Surrogate-model predictions

We ran surrogate r2SCAN+rVV10 on Cmcm ScSi(010) on Fd-3m NdPt2(110) and found that its work of separation is 3.21 J/m².